# Estimates from a network trained on simulations

TaS₂(0001) [P6₃/mmc]/Ni₃Se₂(101̄1) [R32]
functional: ML-r2SCAN+rVV10
minimum interfacial distance: 2.33 Å